Task: estimate the ML-r2SCAN+rVV10 result for the β-silicon nitride-structured Si3N4 (10−10)/Ir (001) interface (remark: this method failed a lab check).
Answer: W_sep 3.2 J m-2

Task: estimate the ML-r2SCAN with HSE06 band edges result for K substituting for Ba in orthorhombic BaAuSF (Cmme) (defect formation energy minimized over growth conditions) (remark: further charges may be stable).
Answer: energy of defect formation with the Fermi level at the gap centre -0.6 eV

Task: estimate the ML-r2SCAN result for the (111) surface of ScPtZn3 (Pm-3m).
Answer: surface energy per unit area 1.4 J m-2

Task: estimate the ML-HSE06+SOC result for In0.5Al0.1875Ga0.3125As/In0.125Al0.875As0.125P0.875 on GaAs(110) (remark: this method failed a lab check).
Answer: Ev(In0.5Al0.1875Ga0.3125As) - Ev(In0.125Al0.875As0.125P0.875) 0.9 eV

Task: estimate the ML-r2SCAN result for the (0001) facet of rhombohedral SrPd4CuSb2 (R-3m).
Answer: vacuum work function 2.0 eV

Q: What does ML-r2SCAN give for tetragonal SrPtAl3 (I4mm)?
A: The plasma frequency ωp is 5.4 eV.

Q: What does ML-r2SCAN give for Y20Ga5Bi5C3N2 (P4/mmm)?
A: The bulk elastic modulus is 75 GPa.

Task: estimate the ML-r2SCAN result for orthorhombic Y2SbPO9 (Pca21).
Answer: shear modulus μ 55 GPa